Surrogate-model predictions

Compound & Space group & Case & Functional & Remark & Result \\
\hline
AlAs & - & Taᵢ diffusion, neutral & ML-predicted DFT (r2SCAN) & - & migration barrier 1.88 eV \\
AlN & - & V_Al-mediated Cd_Al diffusion, -4 charge state & surrogate DFT (r2SCAN) & - & migration barrier 2.4 eV \\
alpha-quartz SiO2 & P3221 & Ge on Si's site next to I on O's site & surrogate hybrid DFT (HSE06) & shallow levels aren't counted & transition level ε(+/0) measured down from the CBM 2.68 eV \\
Co & P6₃/mmc, No. 194 & V_Co-mediated Cr_Co diffusion, hcp & ML-predicted DFT (r2SCAN) & - & migration barrier 0.76 eV \\
monoclinic ZrO₂ & P2₁/c, No. 14 & S_O-Oᵢ complex & surrogate hybrid DFT (HSE06) & shallow levels aren't counted & transition level ε(0/2-) measured from the VBM 3.01 eV \\
cubic BAs & F4̄3m, No. 216 & Kᵢ-Niᵢ complex & ML-predicted hybrid DFT (HSE06) & - & binding energy Eb for EF at midgap (isolated defects minus complex) 0.11 eV \\
3C-SiC & - & Al_Si-Ge_Si complex & ML-estimated hybrid DFT (HSE06) & - & binding energy Eb for Al_Si⁰ + Ge_Si⁰ → (Al_Si–Ge_Si)⁰ (isolated defects minus complex) -0.05 eV \\
bixbyite Y₂O₃ & - & In_Y-Niᵢ complex & surrogate hybrid DFT (HSE06) & - & binding energy Eb for In_Y⁻ + Niᵢ⁰ → (In_Y–Niᵢ)⁻ (isolated defects minus complex) 0.59 eV \\
diamond (C) & - & As_C-Nᵢ complex & ML-predicted hybrid DFT (HSE06) & - & binding energy Eb for EF at midgap (isolated defects minus complex) 0.86 eV \\
m-HfO₂ & - & Be_Hf-K_Hf complex & ML-predicted hybrid DFT (HSE06) & shallow levels aren't counted & transition level ε(-/3-) measured from the VBM 1.78 eV \\
cubic CaF₂ & - & B_Ca-Si_F complex & ML-predicted hybrid DFT (HSE06) & shallow levels aren't counted & transition level ε(+/0) measured from the VBM 4.64 eV \\
wurtzite BeO & P63mc & F on O's site next to W on Be's site & ML-predicted hybrid DFT (HSE06) & - & binding energy Eb for F_O⁺ + W_Be³⁺ → (F_O–W_Be)⁴⁺ (isolated defects minus complex) -2.07 eV \\
fluorite CeO₂ & - & Sc_Ce-Zn_Ce complex & ML-estimated hybrid DFT (HSE06) & shallow levels aren't counted & transition level ε(-/3-) measured from the VBM 1.32 eV \\
InP & - & V_P-mediated Ga_P diffusion, +1 charge state & surrogate hybrid DFT (HSE06) & - & migration barrier 2.25 eV \\
rutile GeO2 & P42/mnm & Ag on Ge's site next to Ag on Ge's site & ML-estimated hybrid DFT (HSE06) & shallow levels aren't counted & transition level ε(2-/3-) measured from the VBM 2.04 eV \\
YOF & R3̄m, No. 166 & Sᵢ diffusion, rhombohedral, +2 charge state & ML-estimated DFT (r2SCAN) & - & migration barrier 1.46 eV \\
GaN & - & Y_Ga-Cᵢ complex & ML-hybrid DFT (HSE06) & shallow levels aren't counted & transition level ε(+/0) measured down from the CBM 1.35 eV \\
Cu2O & Pn-3m & C on Cu's site next to Te on O's site & ML-estimated hybrid DFT (HSE06) & - & binding energy Eb for EF at the VBM (isolated defects minus complex) 1 eV \\
Si₂N₂O & Cmc2₁, No. 36 & Mg_Si-V_Si complex & ML-hybrid DFT (HSE06) & shallow levels aren't counted & transition level ε(5-/6-) measured from the VBM 5.26 eV \\
GaP & F-43m & Cu migration by the interstitial mechanism, zinc-blende, charge +2 & ML-estimated DFT (r2SCAN) & - & migration barrier 0.57 eV \\
MgO & - & Ag_Mg-Crᵢ complex & ML-predicted hybrid DFT (HSE06) & shallow levels aren't counted & transition level ε(3+/2+) measured from the VBM 0.95 eV \\
A-type La₂O₃ & - & Ga_La-N_O complex & ML-predicted hybrid DFT (HSE06) & shallow levels aren't counted & transition level ε(-/3-) measured from the VBM 4.52 eV \\
beta-Si₃N₄ & P6₃/m, No. 176 & C_N-Feᵢ complex & ML-hybrid DFT (HSE06) & - & binding energy Eb for neutral defects (isolated defects minus complex) 2.49 eV \\
antiferrodistortive SrTiO₃ & - & Re_Sr-V_O complex & ML-predicted hybrid DFT (HSE06) & - & binding energy Eb for Re_Sr⁺ + V_O²⁺ → (Re_Sr–V_O)³⁺ (isolated defects minus complex) 0.15 eV \\